Output of a DFT surrogate for real and hypothetical materials (not first-principles results).

## RuPt on top of HfO2
ML-DFT (r2SCAN) results
remark: a learned potential made the glass
work per unit area to separate the interface without relaxation: 1.8 J m⁻²

## non-crystalline As0.44Te0.1S0.46
ML-r2SCAN with HSE06's shift results
remark: a learned potential made the glass; this method failed a lab check
estimated Tauc band gap: 1.5 eV

## Pr3SnP3S12O2 (P21/m), at 300 K
ML-r2SCAN+rVV10 results
κ_lat without phonon-isotope scattering: 1.1 W/(m K)

## trigonal Zn7MgO8 (No. 156), interstitial H (H_i)
ML-hybrid DFT (HSE06) results
remark: further charges may be stable
(0/+) CTL above the VBM: 2.8 eV

## monoclinic Mn2Si3O8 (No. 12)
ML-r2SCAN+U results
remark: without LO-TO splitting
highest phonon wavenumber at q = 0 (without LO–TO splitting): 894 cm⁻¹

## film of CaF2(110) on ZrOS(110)
ML-r2SCAN+rVV10 with HSE06 band edges results
valence band offset Ev(film) − Ev(substrate): -4.0 eV

## PtSn2/O-terminated diamond(001) contact
ML-DFT (r2SCAN) results
γ_int: -1.4 J m⁻²

## monoclinic VMgRbI6(001) (No. 5)
ML-RPBE results
Cl adsorption energy (RPBE): 0.4 eV

## orthorhombic tantalum dioxide fluoride (No. 46)
ML-DFT (r2SCAN) results
static dielectric constant κ: 44

## triclinic SrGeO (No. 1)
ML-hybrid DFT (HSE06) results
estimated band gap Eg: 0.1 eV

## trigonal UCaCsBr6 (No. 163)
ML-r2SCAN+U+rVV10 results
hole effective mass: 46 m_e

## monolayer PtSe2 on Tl(10-10)
ML-r2SCAN+rVV10 results
energy per unit area to separate the interface into unrelaxed slabs: 0.5 J m⁻²